Estimates from a network trained on simulations for possibly hypothetical materials (not calculations)

We ran ML-r2SCAN+rVV10 on a-Al-Si-La-O (cation ratio Al:Si:La = 67:22:11) (remark: a learned potential made the glass) and found that its Young's modulus E is 113 GPa.

When amorphous Al64La33Si3 oxide is calculated with ML-r2SCAN+rVV10 (remark: a learned potential made the glass), the Young's modulus E is 103 GPa.